# Learned estimates of DFT results (not calculations)

| compound | space group | method | figure of merit ρλ along the optimal transport axis [×10⁻¹⁶ Ω m²] |
|---|---|---|---|
| rhombohedral Bi2PtZn2 | R-3m, rhombohedral | ML-DFT-r2SCAN | 12.0 |
| CsMo6Se7 | R-3 | ML-DFT-r2SCAN | 65.5 |